Approximate values from a learned model for materials that may not exist.

We ran ML-r2SCAN meta-GGA on HfZrScB4C2 (P2/c) and found that its shear modulus G is 189 GPa.
When the Na-Ni compound NaNi9 (No. 129) is calculated with ML-r2SCAN meta-GGA, the shear modulus G is 57 GPa.